These calculated values have been blurred a little, so none is exact

1. monoclinic hafnium oxide, oxygen-site vacancy next to tin incorporated on the hafnium sublattice: approximate HSE06 (−/2−) thermodynamic transition level below the conduction band edge 0.19 eV
2. boron nitride in F4̄3m, interstitial hydrogen atom: approximate HSE06 (0/−) thermodynamic transition level above the valence band edge 3.83 eV
3. ZnTe in F-43m, Cl on Te's site next to Cl on Te's site: approximate HSE06 (remark: the host may rearrange around Cl_Te–Cl_Te(-2); the host may rearrange around Cl_Te(-1)) binding energy of the complex (n-type limit, EF = Ec, positive means attraction) 0.03 eV
4. GaAs in F-43m, Zr migration by the interstitial mechanism, zinc-blende, charge +2, unpaired electrons: 2: approximate HSE06 (remark: The search reached its limit of time before it had tried every likely hop, so a lower path is likelier than usual; If the spin changes on the way, to 0 unpaired electrons, the barrier in r2SCAN could be as low as 1.20 eV; If the spin changes on the way, to 0 unpaired electrons, the barrier in HSE06 could be as low as 1.32 eV) migration energy (Em) for three-dimensional transport 1.99 eV
5. 4H-silicon carbide in P6₃mc, interstitial fluorine atom next to chlorine incorporated on the carbon sublattice: approximate HSE06 binding energy of the complex ((Cl_{C}-Fᵢ)•• formed from Cl_{C}••• + Fᵢ′, positive means attraction) 2.09 eV
6. wurtzite gallium nitride, cadmium incorporated on the gallium sublattice next to arsenic incorporated on the nitrogen sublattice: approximate HSE06 (remark: As_N–Cd_Ga can rearrange into a lower defect) (0/−) thermodynamic transition level above the valence band edge 1.76 eV
7. wurtzite aluminum nitride, lithium incorporated on the aluminum sublattice next to gallium incorporated on the aluminum sublattice: approximate HSE06 (−/2−) thermodynamic transition level above the valence band edge 1.87 eV
8. quartz (silica) in P3₂21, phosphorus incorporated on the silicon sublattice next to hafnium incorporated on the silicon sublattice: approximate HSE06 (remark: Hf_Si–P_Si(-1) has rearranged away from the named sites; the host may rearrange around Hf_Si–P_Si(-1)) (+/−) thermodynamic transition level above the valence band edge 6.11 eV
9. C in Fd-3m, Ge on C's site next to Si on C's site: approximate HSE06 binding energy of the complex ((Ge_{C}-Si_{C})• formed from Ge_{C}× + Si_{C}× + h⁺, positive means attraction) -2.35 eV
10. theta-alumina, silicon incorporated on the aluminum sublattice next to hafnium incorporated on the aluminum sublattice: approximate HSE06 binding energy of the complex (neutral pair from neutral constituents, positive means attraction) 1.33 eV
11. ordered Hf₀.₅Zr₀.₅O₂ in Pc, carbon incorporated on the oxygen sublattice next to carbon incorporated on the oxygen sublattice, chemically ordered alloy: approximate HSE06 (remark: a level of C_O–C_O may be missing) (2+/0) thermodynamic transition level above the valence band edge 3.01 eV
12. monoclinic zirconia, interstitial fluorine atom next to silicon incorporated on the zirconium sublattice: approximate HSE06 (remark: Si_Zr–F_i(+1) can rearrange into a lower defect; the host may rearrange around Si_Zr–F_i(0); Si_Zr–F_i can rearrange into a lower defect; the host may rearrange around Si_Zr–F_i(+1)) (+/0) thermodynamic transition level below the conduction band edge 4.46 eV
13. YOF in R-3m, In migration by the vacancy mechanism, rhombohedral, on Y's site, paired with a vacancy of Y, charge -3: approximate r²SCAN migration energy barrier Em parallel to the (0 0 1) plane 3.14 eV
14. ordered crystalline IGZO, Sbᵢ migration, q = +3: approximate r²SCAN (remark: In r2SCAN a form with the displaced host atom further from the guest, or the host further rearranged, lies up to 0.3 eV below the lowest compact form) ΔEm ([0 1 0] direction) 1.83 eV
15. zircon-type hafnium silicate, yttrium incorporated on the hafnium sublattice next to aluminum incorporated on the silicon sublattice: approximate HSE06 binding energy of the complex (EF = Ev + Eg/2, positive means attraction) -0.43 eV
16. A-lanthanum oxide, strontium incorporated on the lanthanum sublattice next to silicon incorporated on the lanthanum sublattice: approximate HSE06 (0/2−) thermodynamic transition level above the valence band edge 4.7 eV
17. α-quartz germanium dioxide, Pdᵢ migration, q = +2: approximate HSE06 ΔEm ([0 0 1] direction) 1.18 eV
18. MgO in Fm-3m, Ti on Mg's site next to a vacancy of O: approximate HSE06 (remark: Ti_Mg–v_O(+4) may not be converged) binding energy of the complex (p-type limit, EF = Ev, positive means attraction) -2.35 eV
19. bcc molybdenum, diffusion of molybdenum-site germanium via molybdenum vacancies: approximate r²SCAN migration energy (Em) for three-dimensional transport 2 eV
20. diamond-cubic germanium, Cuᵢ migration, q = +1: approximate r²SCAN (remark: The lowest form's or the saddle's largest moves, in the smaller cell and then in HSE06, add up to over 0.8 Å, so HSE06's value is less sure) migration energy (Em) for three-dimensional transport 0.19 eV
21. cubic gallium phosphide, magnesium incorporated on the gallium sublattice next to cadmium incorporated on the gallium sublattice: approximate HSE06 binding energy of the complex (EF = Ev + Eg/2, positive means attraction) -0.69 eV
22. wurtzite zinc oxide, sulfur incorporated on the oxygen sublattice next to silver incorporated on the zinc sublattice: approximate HSE06 binding energy of the complex ((Ag_{Zn}-S_{O})× formed from Ag_{Zn}× + S_{O}×, positive means attraction) 0.67 eV
23. β-gallium oxide, Sbᵢ migration, q = +5: approximate r²SCAN (remark: r2SCAN's barrier changed by +0.42 eV from the smaller supercell to the larger, so it may not be converged in the cell's size; In r2SCAN a form with the displaced host atom further from the guest, or the host further rearranged, lies up to 0.7 eV below the lowest compact form; The r2SCAN search in 90 sites also met a path whose top is at only about 1.3 eV) ΔEm ([0 0 1] direction) 2.75 eV
24. diamond cubic silicon in Fd3̄m, interstitial manganese atom next to a substitutional gold dopant: approximate HSE06 binding energy of the complex ((Au_{Si}-Mnᵢ)× formed from Au_{Si}′ + Mnᵢ•, positive means attraction) 2.13 eV